These calculated values have been blurred a little, so none is exact.

In this work, the segregation energy (from the interior of Ge) for the GaAs/Ge(001) interface containing Cu interstitials (0.78×10¹⁴ per cm²) (remark: another sort of site lies lower) at the approximate r2SCAN meta-GGA level is about -0.14 eV.
This section concerns Sn in place of Al or Ga at the interface of Al0.25Ga0.75N on GaN(0001) (2.85×10¹⁴ per cm²), whose segregation energy (from the interior of Al0.25Ga0.75N) in approximate r2SCAN meta-GGA is 0.0 eV.
Next is Si0.5Ge0.5 on Ge(001) with a substitutional Be impurity (Ge or Si site) at the interface (0.78×10¹⁴ per cm²) (remark: the alloy is an ordered stand-in), where approximate r2SCAN meta-GGA puts the segregation energy (from the interior of Ge) at 0.1 eV.
For reference, the approximate r2SCAN meta-GGA segregation energy (from the interior of GaAs) for Te in place of As at the interface of In0.25Ga0.75As on GaAs(001) (1.56×10¹⁴ per cm²) is about -0.15 eV.
Q: What is the approximate HSE06 hybrid DFT segregation energy (from the interior of InP) for Sn in place of Al or In at the interface of In0.5Al0.5As on InP(001) (1.43×10¹⁴ per cm²)? A: about -0.14 eV.
We report the approximate r2SCAN meta-GGA segregation energy (from the interior of Si) for Sn in place of Ge or Si at the interface of Ge on Si(001) (0.84×10¹⁴ per cm²) as about -0.04 eV.
In this work, the segregation energy (from the interior of AlAs) for substitutional Be on the Al or Ga site at the AlAs/GaAs(001) heterointerface (0.78×10¹⁴ per cm²) at the approximate r2SCAN meta-GGA level is -0.3 eV.
Estimated segregation energy (from the interior of Si) for Tl_Ge or Tl_Si at the Si0.75Ge0.25/Si(110) interface (0.6×10¹⁴ per cm²) (remark: the alloy is an ordered stand-in) (approximate r2SCAN meta-GGA): about -0.04 eV.
